Estimates for ideal, clean interfaces

Task: estimate the ML-predicted r²SCAN+rVV10 result for Ir₂Si(010) deposited on Ho₂O₃(110) (remark: this method failed a lab check: work of separation).
Answer: work of interfacial separation 1.68 J/m²

Q: What does ML-predicted r²SCAN+rVV10 give for SrHg(110) deposited on YGe(010)?
A: The work of interfacial separation is 1.42 J/m².

Task: estimate the ML-predicted r²SCAN+rVV10 result for triclinic HfZrO₄(001) [baddeleyite (001)] deposited on ferroelectric orthorhombic ZrO₂(100).
Answer: work of interfacial separation 3.48 J/m²

Task: estimate the ML-predicted r²SCAN+rVV10 result for Ti₅Al₂C₃(0001) deposited on hexagonal MoTe₂(0001) (remark: this method failed a lab check: work of separation).
Answer: work of interfacial separation 2.09 J/m²